Approximate values from a learned model for real and hypothetical materials.

Calculations on NaMg2AlS4 in Pmn21 with ML-HSE06 yield an estimated band gap of 4.6 eV.
Calculations on RbTlSe6S2 in No. 11 with ML-HSE06 yield an estimated band gap of 1.6 eV.
With ML-DD-r2SCANH with spin-orbit coupling, we obtain for SrAl2V2TeO11 in No. 12 an estimated band gap of 5.1 eV.
Calculations on Be5Hg3S8 in No. 9 with ML-HSE06 yield an estimated band gap of 2.9 eV.
With ML-HSE06, we obtain for NaK3TiTeSe3 in No. 19 an estimated band gap of 2.8 eV.
Calculations on Rb3HfPu2Te6 in No. 12 with ML-HSE06 yield an estimated band gap of 0.0 eV.
With ML-HSE06, we obtain for Ca2Ba2AlON3 in No. 156 an estimated band gap of 1.9 eV.
Calculations on Na3HTe in No. 62 with ML-HSE06 yield an estimated band gap of 3.4 eV.
With ML-HSE06, we obtain for CsC2O2 in No. 12 an estimated band gap of 4.0 eV.
With ML-HSE06, we obtain for CaYCuTeS2 in No. 63 an estimated band gap of 1.4 eV.
With ML-HSE06, we obtain for La4ZnO4TeSe2 in No. 119 an estimated band gap of 2.6 eV.
With ML-HSE06, we obtain for Rb2SrPuS4 in No. 10 an estimated band gap of 1.8 eV.